Formula & Symmetry & System & Method & Site-exchange energy for two neighboring atoms [eV] \\
\hline
Cs3Al2P3 & P21/m & Al and Cs on each other's sites, charge: 0 & ML-r2SCAN+rVV10 & 3.36 \\
TbAg2Sn2 & I4/mmm & Ag and Sn on each other's sites, charge: 0 & ML-r2SCAN & 0.81 \\
TbScSi & I4/mmm & Sc and Si on each other's sites, charge: 0 & ML-r2SCAN & 3.14 \\
Cu2 Ge1 & P$\bar{6}$2m & Cu_Ge + Ge_Cu antisite pair, charge: 0 & ML-r2SCAN & 0.52 \\
Cu1 La2 Mn1 O5 & Cmc2$_{1}$ & Cu_Mn + Mn_Cu antisite pair, charge: 0 & ML-r2SCAN & 0.27 \\
CrPd3 & Pm-3m & Cr and Pd on each other's sites, charge: 0 & ML-r2SCAN & 0.42 \\
Au7 Ge3 La3 Ru1 & I$\bar{4}$3m & Au_Ge + Ge_Au antisite pair, charge: 0 & ML-r2SCAN & 0.49 \\
Sc1 Sn1 Ti1 & Cm & Sn_Ti + Ti_Sn antisite pair, charge: 0 & ML-r2SCAN & 1.97 \\
CaBiS3 & P21/c & Bi and Ca on each other's sites, charge: 0 & ML-r2SCAN & 0.43 \\
Be2 Hg1 S3 & Fdd2 & Hg_Be + Be_Hg antisite pair, charge: 0 & ML-r2SCAN & 0.34 \\
ordered Hg$_{0.25}$Mg$_{0.75}$Se & Pmn2$_{1}$ & Hg_Mg + Mg_Hg antisite pair, charge: 0 & ML-r2SCAN+rVV10 & 0.07 \\
UCuP$_{2}$ & I4/mmm, No. 139 & uranium–phosphorus anti-site defect pair, charge: 0 & ML-r2SCAN & 4.96 \\